Crystal, Symmetry, Method, Transverse sound velocity [km s⁻¹]
Ba6Mn2O7, P21/c, ML-r2SCAN+U, 2.4
Nb20Al8BiSb3, P-1, ML-DFT-r2SCAN, 3.2
YIrZr, P-62m, ML-DFT-r2SCAN, 1.9
Ca3InP2N, Immm, ML-DFT-r2SCAN, 3.5